Values estimated by a neural network for real and hypothetical materials (not simulated directly)

With ML-r²SCAN+U, we obtain for Mg₂TiO₂(LuO₃) in Pbam an average electron effective mass of 2.2 m_e.